Estimated by a model fitted to DFT

- Pt2Ge3(100)/MoO3(100) interface: ML-predicted r2SCAN+rVV10 (remark: this method failed a lab check: work of separation) work per unit area to separate the interface into two free surfaces 0.8 J/m²
- PtGe2(010)/ScPtSb(110) interface: ML-predicted r2SCAN+rVV10 (remark: this method failed a lab check: work of separation) work per unit area to separate the interface into two free surfaces 1.9 J/m²
- LaZn5(0001)/HgCdTe2(001) [zincblende (100)] interface: ML-predicted r2SCAN+rVV10 (remark: this method failed a lab check: work of separation) work per unit area to separate the interface into two free surfaces 1.1 J/m²
- W2C(010)/Ru(10-11) interface: ML-predicted r2SCAN+rVV10 work per unit area to separate the interface into two free surfaces 5.5 J/m²
- Au(100)/tetragonal BaTiO3(110) interface: ML-predicted r2SCAN+rVV10 (remark: this method failed a lab check: work of separation) work per unit area to separate the interface into two free surfaces 0.8 J/m²
- Zr(0001)/ScGe(001) interface: ML-predicted r2SCAN+rVV10 work per unit area to separate the interface into two free surfaces 2.7 J/m²
- Ga(010) on MgTiO3(0001) (ilmenite structure): ML-predicted r2SCAN+rVV10 (remark: this method failed a lab check: a work of adhesion's change between two substrates) reversible work per unit area to separate the interface into two free surfaces 0.7 J/m²
- Cr3C2(001)/Mg2NF(101) interface: ML-predicted r2SCAN+rVV10 (remark: this method failed a lab check: work of separation) work per unit area to separate the interface into two free surfaces 1.8 J/m²
- P4/mmm CoPt(101) on Fm-3m NdTe(100): ML-predicted r2SCAN+rVV10 work per unit area to separate the interface into two free surfaces 2.3 J/m²
- Fm-3m LaH2(110) on P63/mmc V2AlC(0001): ML-predicted r2SCAN+rVV10 work per unit area to separate the interface into two free surfaces 1.5 J/m²
- P63/mcm Y5Si3(0001) on Im-3m Li(111): ML-predicted r2SCAN+rVV10 work per unit area to separate the interface into two free surfaces 1.6 J/m²
- CaZnF4(001)/La3TaO7(100) interface: ML-predicted r2SCAN+rVV10 work per unit area to separate the interface into two free surfaces 0.6 J/m²